Calculated results with some random noise added

According to approximate HSE06, S on C's site next to interstitial C in 4H-SiC (P63mc) (remark: S_C–C_i(+2) is lower with its parts further apart) has an association energy (isolated defects minus complex) for S_C²⁺ + C_i⁰ -> (S_C-C_i)²⁺ of -0.45 eV.
At the approximate HSE06 level, a Sn_Si-Cu_i pair in α-quartz SiO2 shows an association energy (isolated defects minus complex) for Sn_Si⁰ + Cu_i¹⁺ -> (Sn_Si-Cu_i)¹⁺ of -0.07 eV.
According to approximate HSE06, a N_i-O_i pair in Si has an association energy (isolated defects minus complex) for neutral defects of 1.68 eV.
At the approximate HSE06 level, a Ga_Al-Zn_Al pair in α-Al2O3 (No. 167) shows a (1+/0) defect level above the top of the valence band of 0.39 eV.
According to approximate r²SCAN, titanium hopping between interstitial positions in monoclinic HfO2 (No. 14) (+4 charge state) has a barrier to migration in the [1 0 1] direction of 2.59 eV.
At the approximate HSE06 level, a Si_In-W_In pair in bixbyite In2O3 (No. 206) shows an association energy (isolated defects minus complex) for neutral defects of 0.05 eV.
At the approximate HSE06 level, B on Ga's site next to a vacancy of Ga in wurtzite GaN (P63mc) (remark: B_Ga–v_Ga can rearrange into a lower defect) shows a (0/1-) defect level below the bottom of the conduction band of 1.68 eV.
At the approximate HSE06 level, a vacancy of Ca next to interstitial F in CaF2 (Fm-3m) shows a (0/1-) defect level above the top of the valence band of 1.86 eV.